Machine-learning estimates, not calculations

crystal  theory  remark  work of separation [J m⁻²]
Pd16S7 (110)/NdCd (110)  ML-estimated r²SCAN+rVV10  -  3.3
monoclinic Ga2O3 (100)/RuP2 (101)  ML-estimated r²SCAN+rVV10  -  0.8
R-3c Zr3O(10-11) on R-3m RbLuSe2(10-14)  ML-estimated r²SCAN+rVV10  this method failed a lab check: work of separation  0.9
CaMg2N2 (0001)/Sr3SiO5 (101)  ML-estimated r²SCAN+rVV10  -  1.3
P4/mmm FePt(001) on Fm-3m ThN(111)  ML-estimated r²SCAN+rVV10  -  4.4
NiSb2 (010)/LiO (10-12)  ML-estimated r²SCAN+rVV10  this method failed a lab check: work of separation  0.9
Mg2V2O7 (010)/Ba4Sb2O (101)  ML-estimated r²SCAN+rVV10  -  0.9
Cu3Al (100)/W2C (010)  ML-estimated r²SCAN+rVV10  -  4
Na (110)/Zn2SnO4 (001) [spinel (100)]  ML-estimated r²SCAN+rVV10  this method failed a lab check: work of separation  1.4
In (001)/YF3 (010)  ML-estimated r²SCAN+rVV10  this method failed a lab check: work of separation  0.3
MgAu (110)/SrZrN2 (10-14)  ML-estimated r²SCAN+rVV10  this method failed a lab check: work of separation  1.1
TiRe (100)/LaPb3 (100)  ML-estimated r²SCAN+rVV10  -  2.8
FeRh (110)/CuAl (001)  ML-estimated r²SCAN+rVV10  -  3.1
I222 Ag2BaSnS4(001) on F-43m ZnTe(110)  ML-estimated r²SCAN+rVV10  -  0.3
P-3m1 Mg3Sb2(10-11) on Cmce Bi2TeO6(110)  ML-estimated r²SCAN+rVV10  -  1.7
TiAl (101)/HfN (001) interface  ML-estimated r²SCAN+rVV10  this method has passed no lab check, and failed one on pairs that react  2.6
TaN (11-20) (P-62m)/VB (001)  ML-estimated r²SCAN+rVV10  -  3.5
CsICl2 (01-12)/Te (10-10)  ML-estimated r²SCAN+rVV10  -  0.2
MgB4 (001)/ZnSnP2 (101)  ML-estimated r²SCAN+rVV10  -  1.5
Fe4N (110)/AlN (11-20)  ML-estimated r²SCAN+rVV10  this method failed a lab check: work of separation  2.6
Ag (110)/KSmS2 (10-14)  ML-estimated r²SCAN+rVV10  this method failed a lab check: work of separation  0.9
Sn (100)/Mg-terminated MgB2 (0001) interface  ML-estimated r²SCAN+rVV10  this method has passed no lab check, and failed one on pairs that react  1.6
TaN (10-11) (P-62m)/Ti5Si3 (10-10)  ML-estimated r²SCAN+rVV10  -  4
Co2MnSi (111)/Hf5Si3 (0001)  ML-estimated r²SCAN+rVV10  -  4.3